Surrogate-model predictions

4H-SiC, Ru on the C sublattice with Sc at a site normally held by Si as its nearest neighbour by surrogate HSE06 -> fixed-charge binding energy (q = +2) 2.22 eV